{"formula": "Ru15Ni2Ge", "sg": "P4/nmm", "xc": "ML-DFT-r2SCAN", "bulk modulus [GPa]": 297}
{"formula": "amorphous Zr70S30 oxynitride with 45% N", "xc": "ML-r²SCAN+rVV10", "remark": "a learned potential made the glass", "density [g/cm³]": 5.11}
{"formula": "Ag3Ti on an amorphous ZrO2 substrate", "xc": "ML-DFT-r2SCAN", "remark": "a learned potential made the glass", "unrelaxed work of separation [J/m²]": 1.82}
{"formula": "ordered Hg0.5Zn0.5Te(3 3 1)", "sg": "No. 216", "xc": "ML-r²SCAN+rVV10", "surface energy [J/m2]": 0.36}
{"formula": "Al4GeSb2Te", "sg": "No. 121", "case": "Sb and Te on each other's sites, charge: 0", "xc": "ML-r²SCAN+rVV10", "energy to exchange two nearby atoms [eV]": 0.06}
{"formula": "Ag2MnGaS4(1 0 5)", "sg": "No. 82", "xc": "ML-DFT-r2SCAN", "work function [eV]": 5.86}
{"formula": "GaP (100) with a Gd3Si5 overlayer", "xc": "ML-DFT-r2SCAN", "interface energy [J/m²]": -0.07}
{"formula": "P63/mmc NbSe2(0001) on I41/amd YPO4(100)", "xc": "ML-r²SCAN+rVV10 with HSE06 band edges", "remark": "this method failed a lab check", "electron barrier [eV]": 4.98}
{"formula": "V2Pb2BiCu3O8", "sg": "P4/mmm", "xc": "ML-DFT-r2SCAN", "mean electron mass [m_e]": 0.97}
{"formula": "RaPdO3", "sg": "No. 194", "case": "temperature: 300", "xc": "ML-DFT-r2SCAN", "mean lattice thermal conductivity with one isotope of each element at 300 K by the Boltzmann equation in r2SCAN [W/(m K)]": 14.5}
{"formula": "Li2Te2S7", "sg": "Imma", "xc": "ML-DFT-r2SCAN", "static permittivity": 20.2}
{"formula": "Ti3SiGe12Mo12(10-11)", "sg": "No. 187", "xc": "ML-DFT-r2SCAN", "surface energy [J/m2]": 1.83}
{"formula": "In3AsP2(1 0 0)", "sg": "No. 36", "xc": "ML-r²SCAN+rVV10", "surface energy [J/m2]": 0.72}
{"formula": "Li6Cd7Ge3Te13S3", "sg": "No. 31", "xc": "ML-DFT-r2SCAN", "electronic permittivity by r2SCAN": 6.61}
{"formula": "Na2Se (111) grown on SnO2 (110), fit 2", "xc": "ML-r²SCAN+rVV10 with HSE06 band edges", "valence offset (film less substrate) [eV]": 2.58}
{"formula": "MgCd2S3", "sg": "Imm2", "case": "(100) surface", "xc": "ML-RPBE", "adsorption energy of O by RPBE [eV]": 1.92}